Surrogate-model predictions

We ran ML-r2SCAN+rVV10 on a fcc Cu(111)/cubic NbC(100) stack and found that its W_sep is 2.35 J/m^2.
When a monoclinic Hf2Te(001)/A15 Nb3Au(100) stack is calculated with ML-r2SCAN+rVV10, the W_sep is 2.19 J/m^2.
We ran ML-r2SCAN+rVV10 on a C15 NdMg2(111)/hexagonal Na3Sb(10-10) stack (remark: this method failed a lab check: work of separation) and found that its W_sep is 0.74 J/m^2.
We ran ML-r2SCAN+rVV10 on a hexagonal Hf2S(0001)/hexagonal Co(0001) stack and found that its W_sep is 4.49 J/m^2.
We ran ML-r2SCAN+rVV10 on a cubic Co2MnSi(111)/orthorhombic ZrPtGe(001) stack and found that its W_sep is 4.46 J/m^2.
When a cubic TmAu(111)/cubic Fe(100) stack is calculated with ML-r2SCAN+rVV10, the W_sep is 2.83 J/m^2.
We ran ML-r2SCAN+rVV10 on Ni(001) bonded to NaTaO3(120) (orthorhombic perovskite type) (remark: this method failed a lab check: a work of adhesion's change between two substrates) and found that its W_sep is 1.31 J/m^2.
When a rhombohedral As(0001)/hexagonal ZnO(10-10) stack is calculated with ML-r2SCAN+rVV10 (remark: this method failed a lab check: work of separation), the W_sep is 0.61 J/m^2.